Estimates for ideal, clean interfaces

P63/m Ti3Se4(10-10) on P-62m SrAs(10-10); ML-r²SCAN+rVV10 (remark: this method failed a lab check: work of separation); work of separation per unit area: 1.43 J/m2
cubic YMg(100) grown on cubic Nb3Ge(111); ML-r²SCAN+rVV10; work of separation per unit area: 2.83 J/m2
orthorhombic BaMgF4(010) grown on tetragonal GeO2(110); ML-r²SCAN+rVV10; work of separation per unit area: 0.49 J/m2
P63/mmc Ru(10-10) on R-3m NaYS2(10-14); ML-r²SCAN+rVV10 (remark: this method failed a lab check: work of separation); work of separation per unit area: 1.65 J/m2
Re(0001) on SiO2(110) (rutile structure); ML-r²SCAN+rVV10 (remark: this method failed a lab check: a work of adhesion's change between two substrates); interface separation energy: 1.22 J/m2
tetragonal TaAs(103) grown on orthorhombic YGe3(001); ML-r²SCAN+rVV10; work of separation per unit area: 1.68 J/m2
trigonal Ta2C(01-11) grown on hexagonal Pd2Si(11-21); ML-r²SCAN+rVV10; work of separation per unit area: 3.48 J/m2
P4/mcc TaTe4(110) on Cmcm TiSi2(001); ML-r²SCAN+rVV10; work of separation per unit area: 0.73 J/m2
P63/mmc Ti(10-10) on Fm-3m Co2FeSi(110); ML-r²SCAN+rVV10; work of separation per unit area: 4.85 J/m2
hexagonal Ti2InN(0001) grown on L10 NbIr(100); ML-r²SCAN+rVV10; work of separation per unit area: 5.5 J/m2
orthorhombic ScGe(010) grown on cubic ScB12(110); ML-r²SCAN+rVV10; work of separation per unit area: 2.93 J/m2
Pt3Sn(111) on BN(110) (zinc blende structure); ML-r²SCAN+rVV10 (remark: this method failed its lab check); interface separation energy: 1.04 J/m2
Pm-3m PrMg(100) on I4/mmm In(110); ML-r²SCAN+rVV10; work of separation per unit area: 1.98 J/m2
Ba(110)/CeO2(111); ML-r²SCAN+rVV10 (remark: this method failed a lab check: a work of adhesion's change between two substrates); interface separation energy: 2.04 J/m2
cubic Cs2GeF6(111) grown on cuprite Cu2O(111); ML-r²SCAN+rVV10; work of separation per unit area: 0.24 J/m2
tetragonal InBi(001) grown on rock-salt ThP(100); ML-r²SCAN+rVV10; work of separation per unit area: 0.72 J/m2
cubic Fe4N(110) grown on orthorhombic YSi(111); ML-r²SCAN+rVV10; work of separation per unit area: 2.84 J/m2
monoclinic Pt3Si(11-1) grown on tetragonal ZnF2(101); ML-r²SCAN+rVV10 (remark: this method failed a lab check: work of separation); work of separation per unit area: 1.04 J/m2
cubic VN(100) grown on cubic Li2S(110); ML-r²SCAN+rVV10 (remark: this method failed a lab check: work of separation); work of separation per unit area: 0.8 J/m2
Pm-3m TaIr3(100) on P63/mmc NiSb(0001); ML-r²SCAN+rVV10; work of separation per unit area: 4.51 J/m2
X1-La2SiO5(100) grown on cubic RbI(110); ML-r²SCAN+rVV10; work of separation per unit area: 0.48 J/m2
Pd(001) on TiAl-ended Ti3AlC(111) (antiperovskite structure); ML-r²SCAN+rVV10 (remark: this method has passed no lab check, and failed one on pairs that react); interface separation energy: 5.18 J/m2
rhombohedral Th3N4(0001) grown on rhombohedral CaPtF6(01-12); ML-r²SCAN+rVV10; work of separation per unit area: 1.86 J/m2
orthorhombic BaZnF4(010) grown on tetragonal ZnSnAs2(101); ML-r²SCAN+rVV10; work of separation per unit area: 0.38 J/m2